Output of a DFT surrogate (not simulated directly).

formula & space group & system & theory & remark & result \\
\hline
Co2Rh intermetallic & No. 8 & paired Rh-on-Co and Co-on-Rh antisites, charge: 0 & ML-r²SCAN & - & energy cost of swapping two nearby atoms 0.03 eV \\
a-Al-B-Zr (33 at.% B and 33 at.% Zr, balance Al) & - & - & ML-r²SCAN & a learned potential made the glass; the modulus is about 15% above a fully relaxed glass's & Young's modulus 156 GPa \\
tin monophosphide (SnP) & No. 194 & paired P-on-Sn and Sn-on-P antisites, charge: 0 & ML-r²SCAN & - & energy cost of swapping two nearby atoms 1.34 eV \\
PdTe(10-10)/GaSb(100) Schottky contact & - & - & ML-r²SCAN+rVV10 with HSE06 band edges & this method failed a lab check & electron Schottky barrier 0.65 eV \\
Sr2Mg15Mn2 intermetallic & No. 166 & - & ML-r²SCAN & - & ΔE_f 0.00 eV/atom \\
SrTiO3(110) on hexagonal BN(0001) & - & - & ML-r²SCAN+rVV10 with HSE06 band edges & - & hole barrier from SrTiO3 into BN -0.76 eV \\
Ca5Be5C2N4 & No. 4 & - & ML-r²SCAN & - & valence-band hole effective mass 1.60 m0 \\
TlMn(CO3)F & P-6c2 & - & ML-HSE06 & - & high-frequency dielectric constant 3.09 \\
lanthanum manganese nitride (La2Mn25N5) & No. 136 & - & ML-r²SCAN & - & bulk modulus K 85 GPa \\
CdPt/a-SiO2 interface & - & - & ML-r²SCAN & a learned potential made the glass; this method failed a lab check & effective metal work function 3.96 eV \\
hafnium titanium nitride (Hf2TiN4) & No. 63 & - & ML-r²SCAN+rVV10 & - & ΔE_f -1.82 eV/atom \\
a-Be0.5Si0.5O1.29N0.14–GaAs interface & - & - & ML-r²SCAN with hybrid band edges & a learned potential made the glass; this method failed a lab check & electron injection barrier 3.51 eV \\
PtSn/GaSb(110) & - & - & ML-r²SCAN with HSE06 band edges & this method failed a lab check & electron Schottky barrier 0.42 eV \\
P63mc BeO(10-10) on I4/mmm Dy2O2Te(103) & - & - & ML-r²SCAN+rVV10 with HSE06 band edges & 4f levels left out & hole barrier from BeO into Dy2O2Te -3.80 eV \\
RuMo8 & I4/mmm & (301) surface & ML-r²SCAN & - & surface energy per unit area 2.89 J m-2 \\
KI(100) on SrTe(100) & - & - & ML-r²SCAN+rVV10 with HSE06 band edges & - & hole barrier from KI into SrTe -1.77 eV \\